Machine-learning estimates, not calculations

We ran ML-DFT-HSE06 on the Sc-Ga pair (Sc_Ti–Ga_Ti) in rutile titanium dioxide (P4₂/mnm) and found that its binding energy Eb (positive = bound) for EF at midgap is -0.09 eV.

We ran ML-predicted DFT-HSE06 on the Mg-As pair (Mg_C–As_Si) in 4H-silicon carbide (P6₃mc) and found that its binding energy Eb (positive = bound) for neutral pair from neutral constituents is 3.21 eV.

When the N-vacancy pair (Nᵢ–V_O) in HfO₂ (hafnium oxide) (Pca2₁) is calculated with ML-DFT-HSE06, the binding energy Eb (positive = bound) for V_O[2+] + Nᵢ[3+] ⇌ (V_O-Nᵢ)[5+] is 0.07 eV.

When the Sc-Hf pair (Sc_Mg–Hf_Mg) in MgO (magnesium oxide) (Fm3̄m) is calculated with surrogate DFT-HSE06, the binding energy Eb (positive = bound) for Hf_Mg[0] + Sc_Mg[0] ⇌ (Hf_Mg-Sc_Mg)[0] is 0.6 eV.

When the Sc-S pair (Sc_Si–S_O) in quartz (silica) (P3₂21) is calculated with estimated DFT-HSE06, the binding energy Eb (positive = bound) for neutral pair from neutral constituents is 2.2 eV.

We ran surrogate DFT-HSE06 on the vacancy-Ga pair (V_Zr–Ga_Zr) in m-zirconia and found that its binding energy Eb (positive = bound) for Ga_Zr[1+] + V_Zr[0] ⇌ (Ga_Zr-V_Zr)[1+] is 1.22 eV.

We ran ML-DFT-HSE06 on the K-N pair (Kᵢ–N_Si) in silicon-I and found that its binding energy Eb (positive = bound) for neutral pair from neutral constituents is 1.43 eV.

We ran ML-estimated DFT-HSE06 on the C-Be pair (Cᵢ–Beᵢ) in wurtzite aluminum nitride and found that its binding energy Eb (positive = bound) for neutral pair from neutral constituents is 4.57 eV.

We ran ML-estimated DFT-HSE06 on the Mn-Fe pair (Mn_Ge–Fe_Ge) in alpha-quartz germanium dioxide and found that its binding energy Eb (positive = bound) for Fe_Ge[0] + Mn_Ge[0] ⇌ (Fe_Ge-Mn_Ge)[0] is 0.53 eV.

When the Cu-F pair (Cuᵢ–F_O) in α-alumina is calculated with estimated DFT-HSE06, the binding energy Eb (positive = bound) for F_O[1-] + Cuᵢ[1-] ⇌ (F_O-Cuᵢ)[2-] is 1.68 eV.

We ran ML-estimated DFT-HSE06 on the Y-C pair (Y_Ge–C_Ge) in alpha-germanium and found that its binding energy Eb (positive = bound) for C_Ge[0] + Y_Ge[1-] ⇌ (C_Ge-Y_Ge)[1-] is 0.94 eV.

We ran ML-DFT-HSE06 on the Li-Hf pair (Liᵢ–Hf_Ga) in wurtzite gallium nitride (P6₃mc) and found that its binding energy Eb (positive = bound) for EF at the VBM is -0.39 eV.

When Nb on Mo's site next to Y on Mo's site in 2H-MoS2 (P63/mmc) is calculated with estimated DFT-HSE06, the binding energy Eb (positive = bound) for Nb_Mo[1-] + Y_Mo[1-] + h⁺ ⇌ (Nb_Mo-Y_Mo)[1-] is -0.08 eV.

When the F-C pair (Fᵢ–C_In) in bixbyite indium oxide is calculated with ML-estimated DFT-HSE06, the binding energy Eb (positive = bound) for C_In[2+] + Fᵢ[0] ⇌ (C_In-Fᵢ)[2+] is 0.99 eV.

We ran ML-estimated DFT-HSE06 on the Si-Sb pair (Si_N–Sb_B) in c-boron nitride and found that its binding energy Eb (positive = bound) for neutral pair from neutral constituents is 3.88 eV.

When the W-Ca pair (W_Ga–Ca_In) in InGaZnO₄ (IGZO) (P2/m) (alloy in an ordered configuration) is calculated with estimated DFT-HSE06, the binding energy Eb (positive = bound) for Ca_In[1-] + W_Ga[1+] ⇌ (Ca_In-W_Ga)[0] is 0.34 eV.

We ran surrogate DFT-HSE06 on the Fe-Ca pair (Feᵢ–Ca_La) in hexagonal lanthanum oxide and found that its binding energy Eb (positive = bound) for Ca_La[1-] + Feᵢ[0] ⇌ (Ca_La-Feᵢ)[1-] is 0.27 eV.

We ran ML-predicted DFT-HSE06 on the Re-La pair (Re_Zr–La_Hf) in HfZrO₄ (HZO) (Pc) (alloy in an ordered configuration) and found that its binding energy Eb (positive = bound) for La_Hf[1-] + Re_Zr[1-] ⇌ (La_Hf-Re_Zr)[2-] is 0.12 eV.